Machine-learning estimates, not calculations

Q: What does estimated r²SCAN+rVV10 give for Pm-3m BaMoO3(111)/Cmcm InVO4(010) (remark: this method failed a lab check: work of separation)?
A: The work of separation is 2.53 J m-2.

Task: estimate the estimated r²SCAN+rVV10 result for Cmcm ScSi(111)/F-43m GaAs(110) (remark: this method failed a lab check: work of separation).
Answer: work of separation 1.31 J m-2

Q: What does estimated r²SCAN+rVV10 give for I-42m Zr3GeO8(101)/Cmcm CaSO4(001)?
A: The work of separation is 1.19 J m-2.

Q: What does estimated r²SCAN+rVV10 give for I4/mcm CuAl2(110)/P63/mmc Zn(0001)?
A: The work of separation is 1.61 J m-2.